Estimated by a model fitted to DFT

| Compound | Method | Remark | Work of separation [J/m²] |
|---|---|---|---|
| hexagonal AlB$_{2}$ (0001) deposited on cubic ScAl$_{3}$ (111) | ML-estimated r2SCAN+rVV10 | - | 3.1 |
| cubic PdCu$_{3}$ (100) deposited on rock-salt NiO (100) | ML-estimated r2SCAN+rVV10 | this method failed a lab check: work of separation | 1.4 |
| NiSi (011) (MnP type)/Pd (001) interface | ML-estimated r2SCAN+rVV10 | this method has passed no lab check, and failed one on pairs that react | 4.3 |
| rhombohedral CsGeI$_{3}$ (11$\bar{2}$0) deposited on ilmenite-type CaSnO$_{3}$ (01$\bar{1}$2) | ML-estimated r2SCAN+rVV10 | - | 0.5 |